trigonal Sc2ZnGaCu (P3m1) was studied in ML-r²SCAN, where its maximum Drude plasma frequency equals 3.15 eV.
Within ML-r²SCAN, Zr2Pd8Te (P4/mmm) is found to have a maximum Drude plasma frequency of 2.70 eV.
Within ML-r²SCAN, orthorhombic SrMg2Ga (Cmcm) is found to have a maximum Drude plasma frequency of 4.07 eV.
Within ML-r²SCAN, orthorhombic Sc9Fe5Ge8 (Immm) is found to have a maximum Drude plasma frequency of 2.03 eV.
Within ML-r²SCAN, Ca14YOs7Au7C9 (P-3m1) is found to have a maximum Drude plasma frequency of 3.35 eV.
Within ML-r²SCAN, trigonal Sc6Ti4Ga3Ag5Pt4 (P-3m1) is found to have a maximum Drude plasma frequency of 2.03 eV.
orthorhombic Fe2RuInC (Amm2) was studied in ML-r²SCAN, where its maximum Drude plasma frequency equals 2.77 eV.
TiV3Ni18Ge2 (Pmm2) was studied in ML-r²SCAN, where its maximum Drude plasma frequency equals 2.36 eV.
tetragonal Ba2Pt3AgBe4 (P-4m2) was studied in ML-r²SCAN, where its maximum Drude plasma frequency equals 4.41 eV.
orthorhombic Sc2Ni3 (Cmcm) was studied in ML-r²SCAN, where its maximum Drude plasma frequency equals 3.86 eV.
orthorhombic SrZr2N3 (Immm) was studied in ML-r²SCAN, where its maximum Drude plasma frequency equals 3.43 eV.
orthorhombic Mg9FeSn5Pd9 (Cmmm) was studied in ML-r²SCAN, where its maximum Drude plasma frequency equals 4.62 eV.
hexagonal IrZn2Ta (P6_3/mmc) was studied in ML-r²SCAN, where its maximum Drude plasma frequency equals 3.45 eV.
Within ML-r²SCAN, tetragonal FeSr12Pd3 (P4/mmm) is found to have a maximum Drude plasma frequency of 2.02 eV.
orthorhombic TaRh2Pt (Immm) was studied in ML-r²SCAN, where its maximum Drude plasma frequency equals 5.05 eV.
ZnTe5 (P2/m) was studied in ML-r²SCAN+rVV10, where its maximum Drude plasma frequency equals 6.28 eV.
Within ML-r²SCAN, triclinic Mn2AgPd3 (P-1) is found to have a maximum Drude plasma frequency of 4.11 eV.
Within ML-r²SCAN, hexagonal ScFe3V2 (P6/mmm) is found to have a maximum Drude plasma frequency of 3.84 eV.
trigonal EuAlZn2Tc3W2 (P3m1) was studied in ML-r²SCAN, where its maximum Drude plasma frequency equals 3.39 eV.
Within ML-r²SCAN, orthorhombic MnCu3 (Cmce) is found to have a maximum Drude plasma frequency of 5.73 eV.
orthorhombic Y8BiAs3Ir3Ru (Amm2) was studied in ML-r²SCAN, where its maximum Drude plasma frequency equals 3.36 eV.
monoclinic BaBiGa (C2/m) was studied in ML-r²SCAN+rVV10, where its maximum Drude plasma frequency equals 1.29 eV.
Within ML-r²SCAN, orthorhombic Cu3AgAu4 (Pmma) is found to have a maximum Drude plasma frequency of 7.86 eV.
Within ML-r²SCAN, hexagonal Ti3PtC2 (P6_3/mmc) is found to have a maximum Drude plasma frequency of 4.41 eV.